Estimates for ideal, clean interfaces

## Fm-3m Au(111) on P-3m1 Nd2O2S(0001)
ML-r2SCAN+rVV10 results
remark: this method failed a lab check: work of separation
work of separation W_sep: 0.9 J/m2

## cubic SrTiO₃(100) on top of cubic Xe(100)
ML-r2SCAN+rVV10 results
work of separation W_sep: 0.24 J/m2

## orthorhombic Cu₃Sn(100) on top of cubic Ge(111)
ML-r2SCAN+rVV10 results
remark: this method failed a lab check: work of separation
work of separation W_sep: 1.7 J/m2

## hexagonal TiB₂(0001) on top of columbite CaNb₂O₆(010)
ML-r2SCAN+rVV10 results
remark: this method failed a lab check: work of separation
work of separation W_sep: 2.89 J/m2

## hexagonal Sm(0001) on top of tetragonal Ta₅Si₃(110)
ML-r2SCAN+rVV10 results
work of separation W_sep: 3.3 J/m2

## orthorhombic ZrPtGe(001) on top of hexagonal Ni₃N(0001)
ML-r2SCAN+rVV10 results
work of separation W_sep: 3.97 J/m2

## Cmcm TiSi2(010) on Fm-3m NaCl(100)
ML-r2SCAN+rVV10 results
remark: this method failed a lab check: work of separation
work of separation W_sep: 0.47 J/m2

## NiAl(110)/Ga₂O₃(0001) (corundum structure)
ML-r2SCAN+rVV10 results
remark: this method failed a lab check: a work of adhesion's change between two substrates
work of separation W_sep: 1.44 J/m2